Surrogate-model predictions for possibly hypothetical materials.

Within ML-DFT (r2SCAN), ZnCa2SrO4 (Cmcm, No. 63) is found to have a hole mass of 2.63 m_e.
Cs6CaNiGe4Br18 (C2/c) was studied in ML-r2SCAN+rVV10, where its hole mass equals 0.98 m_e.
TbI3 (R-3, No. 148) was studied in ML-r2SCAN+rVV10, where its hole mass equals 1.11 m_e.
SmHfZr4GeNbO16 (P1, No. 1) was studied in ML-DFT (r2SCAN), where its hole mass equals 4.4 m_e.
Within ML-r2SCAN+rVV10, monoclinic dimethylarsinic acid (C2H7AsO2) is found to have a hole mass of 5.3 m_e.
Within ML-DFT (r2SCAN), Mg3TeO6 (R-3c) is found to have a hole mass of 4.3 m_e.
Sn2UK2S6 (C2/m, No. 12) was studied in ML-r2SCAN+rVV10, where its hole mass equals 1.10 m_e.
GdY3As4O16 (Cm, No. 8) was studied in ML-DFT (r2SCAN), where its hole mass equals 5.9 m_e.
LaRbO3 (R-3, No. 148) was studied in ML-DFT (r2SCAN), where its hole mass equals 5.3 m_e.
InScCBr2 (C2, No. 5) was studied in ML-r2SCAN+rVV10, where its hole mass equals 0.83 m_e.
Within ML-r2SCAN+rVV10, C7H5P3OMo (P-3m1) is found to have a hole mass of 3.8 m_e.
BiAg5Cl8 (I-4, No. 82) was studied in ML-DFT (r2SCAN), where its hole mass equals 2.96 m_e.
SnZn12Ti3O20 (Ima2, No. 46) was studied in ML-DFT (r2SCAN), where its hole mass equals 2.47 m_e.
Within ML-HSE06 with spin-orbit coupling where it matters, averaged at 300 K, over all directions, C16H14CuO6 (P21/c, No. 14) (carriers: holes) is found to have a mean hole mass in HSE06 of 11.3 mₑ.
Within ML-r2SCAN+rVV10, Ca3Cs2TeAsCl9 (C2/m, No. 12) is found to have a hole mass of 7.7 m_e.
Within ML-DFT (r2SCAN), Y3Ba3NaSi6O20 (Ama2, No. 40) is found to have a hole mass of 12.6 m_e.